amorphous As39Ge5Se50S6 by an ML model of a learned potential -> mass density (ρ) 4.1 g/cc